ZnAl2C8N8 (No. 164); ML-r2SCAN+rVV10; vibrational free energy (298 K) 84 meV/atom
corundum-type Mg4Nb2O9; ML-r2SCAN meta-GGA; vibrational free energy (298 K) 53 meV/atom
Ag2BiF5 (No. 71); ML-r2SCAN meta-GGA; vibrational free energy (298 K) -28 meV/atom
Cu2MnHfF4 (No. 121); ML-r2SCAN meta-GGA; vibrational free energy (298 K) -13 meV/atom
Ca2FeTaO6 (No. 14); ML-r2SCAN+U; vibrational free energy (298 K) 36 meV/atom
Sc18Al6AgAu3 (P4); ML-r2SCAN meta-GGA; vibrational free energy (298 K) -19 meV/atom
Nb2In5B3O17 (Pnnm); ML-r2SCAN meta-GGA; vibrational free energy (298 K) 60 meV/atom
Li2ZnSnS4 (Pmn21); ML-r2SCAN meta-GGA; vibrational free energy (298 K) 3 meV/atom
Sr2ZnZrS5 (No. 36); ML-r2SCAN+rVV10; vibrational free energy (298 K) -16 meV/atom
barite-type CsClO4; ML-r2SCAN meta-GGA; vibrational free energy (298 K) 26 meV/atom
BeCdGe2As4 (No. 82); ML-r2SCAN meta-GGA; vibrational free energy (298 K) -12 meV/atom
KSi(SO4)F (No. 2); ML-r2SCAN meta-GGA; vibrational free energy (298 K) 54 meV/atom
Na2SnUO6 (No. 156); ML-r2SCAN meta-GGA; vibrational free energy (298 K) 25 meV/atom
B11O15N (No. 1); ML-r2SCAN meta-GGA; vibrational free energy (298 K) 122 meV/atom
Cu6Hg3Te3As2S18N3 (No. 2); ML-r2SCAN meta-GGA; vibrational free energy (298 K) -14 meV/atom
Al5As3Se3 (No. 25); ML-r2SCAN meta-GGA; vibrational free energy (298 K) -3 meV/atom